These calculated values have been blurred a little, so none is exact

monoclinic HfO2, 1NN complex of a single C atom replacing O with Mg occupying one Hf site by approximate HSE06 -> stabilization energy of the pair in C_O(+2) + Mg_Hf(-2) → C_O–Mg_Hf(0) 1.84 eV
wurtzite GaN (space group P63mc), Be substituting for Ga paired with Al occupying one Ga site at nearest-neighbour distance by approximate HSE06 -> neutral-state association energy 0.4 eV